| Formula | Symmetry | Case | Theory | Remark | Result |
|---|---|---|---|---|---|
| β-Al0.25In0.5Ga1.25O3/β-Ga2O3 heterojunction (substrate: β-Ga2O3(001)) | - | - | an ML model of a dielectric-dependent hybrid + SOC | this method failed a lab check | barrier height for electrons going from β-Al0.25In0.5Ga1.25O3 to β-Ga2O3 0.20 eV |
| BiGaO3 | R3c, #161 | temperature: 300 K | ML-DFT-r2SCAN | - | isotope-pure lattice thermal conductivity (LTC) 3.8 W/(m·K) |
| CuGeAsS | R3m, #160 | substitutional P impurity at the S site, at the chemical potential limit most favorable to the defect | ML-r²SCAN with HSE06 band edges | further charges may be stable | ΔH_f (E_F = E_VBM + E_g/2) 0.82 eV |
| amorphous In2O3–ZnO–GeO2 (51.5 mol% In2O3, 25.8 mol% ZnO, 22.7 mol% GeO2) | - | - | ML-r²SCAN+rVV10 | a learned potential made the glass | volumetric mass density 6.37 g cm⁻³ |